Estimates, from a fitted model

Actually the ML-estimated formation enthalpy of Bi₂Ag₉P₅O₂₀ is -1.53 eV/at..
Actually the ML-estimated formation enthalpy of BrCl (bromine monochloride) (P2₁/c) is -0.14 eV/at..
Actually the ML-estimated formation enthalpy of NaCd3C6ClO16 is -1.50 eV/at..
Actually the ML-estimated formation enthalpy of K₄O₆ is -1.08 eV/at..